Estimated by a model fitted to DFT

1. PdTe₂ (0001)/RbHoS₂ (0001) junction: ML-predicted r2SCAN+rVV10 (remark: this method failed a lab check: work of separation) work of separation per unit area 0.31 J/m²